Rough figures, taken from calculations and perturbed at random.

For the metastable (4+/5+) CTL above the VBM of Mg on Ga's site next to P on N's site in wurtzite GaN (P63mc) (remark: Mg_Ga–P_N(+5) may not be converged; Mg_Ga–P_N can rearrange into a lower defect), approximate r²SCAN yields about 0.62 eV.
The approximate HSE06 data give the metastable (3+/4+) CTL above the VBM for a vacant O site adjacent to a C-for-O substitution in ferroelectric orthorhombic HfO2 (remark: C_O–v_O(+4) may not be converged) as about 2.26 eV.
The value we adopt for the approximate r²SCAN metastable (+/2+) CTL above the VBM of a vacant As site adjacent to a Se-for-As substitution in GaAs (remark: Se_As–v_As can rearrange into a lower defect) is 0.35 eV.
Entry for H in an interstitial position adjacent to a Ti-for-Hf substitution in HfO2 (Pca2_1, #29): approximate r²SCAN metastable (4−/3−) CTL above the VBM = 5.20 eV.
The approximate r²SCAN data give the metastable (0/+) CTL above the VBM for a Zn-for-Ga substitution adjacent to a S-for-O substitution in β-Ga2O3 (C2/m, #12) as 1.05 eV.
With approximate HSE06, the metastable (2−/−) CTL above the VBM for an Al-for-Hf substitution adjacent to an Al-for-Hf substitution in monoclinic HfO2 (P2_1/c, #14) is 0.9 eV.
Checked the approximate r²SCAN metastable (2−/−) CTL above the VBM for a N-for-O substitution adjacent to a N-for-O substitution in m-ZrO2 and got about 1.3 eV.
What does approximate HSE06 give for the metastable (2−/−) CTL above the VBM of H in an interstitial position adjacent to an O antisite on the N site in Si2N2O (Cmc2_1, #36) (remark: the host may rearrange around O_N–H_i(-2))? about 4.85 eV.
The value we adopt for the approximate r²SCAN metastable (2−/−) CTL above the VBM of Zr on Y's site next to a vacancy of Y in cubic Y2O3 (Ia-3) is 0.66 eV.
When a Si-for-Hf substitution adjacent to a C-for-O substitution in monoclinic HfO2 is treated with approximate HSE06, the metastable (4+/5+) CTL above the VBM is about 1.2 eV.
